Machine-learning estimates, not calculations

| Crystal | Space group | Case | Method | Result |
|---|---|---|---|---|
| monoclinic ZrO2 | - | single Si atom replacing Zr as a nearest neighbour of substitutional Al on the Zr site | ML-HSE06 | complex binding energy, Al_Zr(0) + Si_Zr(+1) → Al_Zr–Si_Zr(+1) 0.81 eV |
| monoclinic HfO2 | P21/c, monoclinic | vanadium interstitial defect adjacent to a N interstitial defect | surrogate HSE06 | pair binding energy (isolated defects minus complex) for (N_i-vanadium_i)^{×} formed from N_i′ + vanadium_i^{•} 1.97 eV |
| 4H-SiC | - | Ag on the C sublattice directly beside a single Sb atom replacing Si | ML-HSE06 | binding energy (positive if they attract) (Ag_C(+1) + Sb_Si(+1) → Ag_C–Sb_Si(+2)) -0.08 eV |
| hexagonal GaN | - | single As atom replacing N and F at a site normally held by N on neighbouring sites | ML-estimated HSE06 | binding energy (positive if they attract) (As_N(0) + F_N(0) → As_N–F_N(0)) 0.84 eV |
| β-Ga2O3 | - | complex of silicon substituting for gallium and a N_i interstitial | estimated HSE06 | binding energy of the pair in charge state +2 -0.34 eV |